Task: estimate the ML-r²SCAN+rVV10 result for TlAg2InCl6 (space group R3).
Answer: mh* 2.27 m₀

Q: What does ML-r²SCAN with HSE06 band edges give for the interface between Sc3CoC4 and 3C-SiC(001) (remark: this method failed a lab check)?
A: The φBn is 0.27 eV.

Q: What does ML-r²SCAN and HSE06 give for Y2Ge3N4 (space group P-3m1)?
A: The high-frequency dielectric constant ε∞ is 8.2.

Task: estimate the ML-r²SCAN result for PtSn on Si(110), with segregated N.
Answer: interfacial energy σ 0.17 J/m2

Task: estimate the ML model of the study of adsorption in HSE06+D4 (starting from r²SCAN's structures) result for SiTiCu (1 1 0) (space group P4/nmm).
Answer: E_ads of CO (HSE06+D4) -2.13 eV

Q: What does ML-HSE give for LiAgBeAl2S5 (space group P21/c)?
A: The high-frequency dielectric constant ε∞ is 4.50.

Q: What does ML-r²SCAN give for Pb2SmB3O8 (space group Pn-3m)?
A: The static dielectric constant is 19.1.

Task: estimate the ML-HSE result for CaMgVPO7 (space group P21).
Answer: high-frequency dielectric constant ε∞ 2.92

Task: estimate the ML model of the study of a defect (r²SCAN, against HSE06's band edges, with one trapped carrier's self-interaction removed) result for fluorine at an interstitial site (F_i) in ScAl3N4 (space group Cm) (remark: further charges may be stable).
Answer: formation energy of the defect with the Fermi level at mid-gap, under growth conditions that favour it 2.54 eV

Q: What does ML-r²SCAN give for a-Bi0.28Ge0.13Te0.59 (remark: a learned potential made the glass)?
A: The total dielectric constant (electronic + ionic) is 35.2.

Task: estimate the ML-r²SCAN result for Ba2CeSnP4 (space group P-1).
Answer: bulk modulus B0 50.8 GPa

Task: estimate the ML-r²SCAN result for Be2PaN3 (space group Cc).
Answer: formation energy from the elements -1.38 eV per atom

Task: estimate the ML-r²SCAN+rVV10 with HSE06 band edges result for thallium at the barium position (Tl_Ba) in Ba2CaAl2P4 (space group C2/m) (under the most favorable growth conditions for the defect) (remark: further charges may be stable).
Answer: formation energy with the Fermi level at midgap 1.22 eV

Task: estimate the ML-r²SCAN with HSE06 band edges result for Hf2Si on CdTe(001) (remark: this method failed a lab check).
Answer: φBn 0.43 eV

Q: What does ML-r²SCAN+rVV10 give for a-Zr0.58Nb0.33La0.09O2.12 (remark: a learned potential made the glass)?
A: The energy of formation ΔEf is -3.40 eV per atom.

Q: What does ML-r²SCAN give for an amorphous SiO2/HfO2 stack with an oxide layer whose cations are 75% titanium and 25% polonium (remark: a learned potential made the glass; this method failed a lab check; the HfO2 is largely crystalline)?
A: The threshold voltage shift ΔVth is -0.568 V.

Q: What does ML-r²SCAN give for crystalline Ni3Ru on a-Al2O3, with 2 interfacial O atoms per nm² (remark: a learned potential made the glass)?
A: The work of separation W_sep without relaxation is 1.61 J/m2.

Task: estimate the ML-HSE06+SOC result for the AlGaP (Al content 37.5%)–InGaP (In content 12.5%) heterointerface, strained to GaAs (001) (remark: this method failed a lab check).
Answer: barrier height for electrons going from Al0.375Ga0.625P to In0.125Ga0.875P 0.19 eV

Task: estimate the ML-r²SCAN+U+rVV10 result for Li5Fe3O8 (1 0 0) (space group C222).
Answer: E_surf 1.07 J/m2

Q: What does ML-r²SCAN give for BaSrAl4C4 (space group Amm2)?
A: The bulk modulus B0 is 103 GPa.

Task: estimate the ML-r²SCAN with hybrid band edges result for amorphous B0.5La0.5O0.91N0.39 on 4H-SiC (remark: a learned potential made the glass; this method failed a lab check).
Answer: barrier height for electrons going from 4H-SiC to B0.5La0.5O0.91N0.39 0.80 eV

Task: estimate the ML-r²SCAN+rVV10 with HSE06 band edges result for interstitial S in MgBeZn6S8 (space group P-1) (in the growth that favours it most) (remark: further charges may be stable).
Answer: formation energy with the Fermi level at midgap 1.99 eV

Q: What does ML-r²SCAN give for Hf2N2Po (space group P63/mmc)?
A: The predicted band gap Eg is 0.00 eV.

Task: estimate the ML-r²SCAN+rVV10 result for the interface between Nb(110) and Sr-ended orthorhombic perovskite-structured SrZrO3(101) (remark: this method failed a lab check).
Answer: interface separation energy 1.29 J/m2